ML-r2SCAN meta-GGA predicts that Li₄Ga₃Ge₃O₁₂I in P-43n has a vibrational free energy (100 K) of 70 meV/atom.